{"formula": "Cs2PdPt2S4", "sg": "Fmmm", "case": "at a temperature of 300 K", "xc": "ML-r²SCAN+rVV10", "isotopically pure lattice thermal conductivity [W/(m K)]": 2.8}
{"formula": "C13H15O4P", "sg": "P21", "xc": "ML-r²SCAN+rVV10", "hole mass [m_e]": 10}
{"formula": "SrTiMo2N2O14", "sg": "C2/m", "xc": "ML-r²SCAN+U", "bulk modulus [GPa]": 39}
{"formula": "Ti0.49Ca0.25Zr0.16W0.1 glass", "xc": "ML-r2SCAN", "remark": "a learned potential made the glass; the modulus is about 15% above a fully relaxed glass's", "Young's modulus [GPa]": 46}
{"formula": "ScZr2Ga", "sg": "I4/mmm", "case": "(100) slab", "xc": "ML-r²SCAN+rVV10", "surface energy [J/m²]": 1.7}
{"formula": "β-Al1.25In0.25Ga0.5O3/β-(Al0.75In0.25)2O3 heterojunction, strained to β-Al1.25In0.5Ga0.25O3 (001)", "xc": "an ML model of a dielectric-dependent hybrid + spin-orbit coupling", "remark": "this method failed a lab check", "electron barrier from the first layer into the second [eV]": 0.2}
{"formula": "Pbcn MgTe2O5(001) on P-4m2 Si3Ge(110) [diamond structure (100)]", "xc": "ML-r²SCAN+rVV10", "remark": "this method failed a lab check", "work of separation [J/m²]": 1.5}
{"formula": "BaTeF6", "sg": "Cm", "case": "(11-1) slab, from the bulk band edges", "xc": "ML-r²SCAN+rVV10", "ionization potential [eV]": 7.6}
{"formula": "C13H8BrI2NO", "sg": "P1", "xc": "ML-r²SCAN+rVV10", "bulk modulus [GPa]": 12}
{"formula": "amorphous ZrO2 with a Ni3Lu metal gate", "xc": "ML-r2SCAN", "remark": "a learned potential made the glass", "unrelaxed work of separation [J/m²]": 3.1}
{"formula": "CaMg3Ni2H8", "sg": "C2/c", "case": "aluminum-on-magnesium substitution", "xc": "ML-DD-RSH-CAM", "remark": "further charges may be stable", "transition level above valence band (+1/0) [eV]": 2.7}
{"formula": "Ru(0001) on Ti-ended PbTiO3(100) (tetragonal perovskite structure)", "xc": "ML-r²SCAN+rVV10 with HSE06 band edges", "electron barrier [eV]": 0.8}
{"formula": "CoCuBe2", "sg": "P4/mmm", "xc": "ML-r2SCAN", "plasma frequency [eV]": 5.5}
{"formula": "ZrCuCAs", "sg": "P63mc", "xc": "ML-r2SCAN", "estimated band gap [eV]": 0.0}
{"formula": "Zr2TiN3", "sg": "I4/mmm", "xc": "ML-PBEsol", "estimated band gap [eV]": 0.0}
{"formula": "Na3IrCl6", "sg": "P21/c", "case": "(11-1) slab, from the bulk band edges", "xc": "ML-r2SCAN", "ionization potential [eV]": 6.1}